{"compound": "Sc4ON", "space_group": "Imma", "method": "ML-DFT (r2SCAN)", "ε″ (interband, 0.75 eV)": 22.6}